ML-HSE gives Ca at the La position (Ca_La) in La₄N₂Se₃ (C2/c) (remark: further charges may be stable) a (-1/0) level relative to the valence band maximum of 0.3 eV. ML-r2SCAN with HSE06 band edges predicts that the O vacancy (V_O) in CaSiTeO₆ (P6₃22) (remark: further charges may be stable) has a (-1/0) level relative to the valence band maximum of 4.7 eV. ML-HSE predicts that Te vacancy in Nb3Bi2Te5 (I-43m) (remark: further charges may be stable) has a (-1/0) level relative to the valence band maximum of 0.8 eV. ML-HSE predicts that Li at the Hg position (Li_Hg) in Zn₄HgSi₅As₁₀ (P2) (remark: further charges may be stable) has a (-1/0) level relative to the valence band maximum of 0.0 eV.